Predictions of a model fitted to DFT (not simulated directly).

With an ML model of the study of adsorption in HSE06+D4 (starting from r2SCAN's structures), we obtain for the Sc₈PTe₃S₃ (0001) surface (R3̄m, no. 166) an adsorption energy of H by HSE06+D4 of -1.4 eV.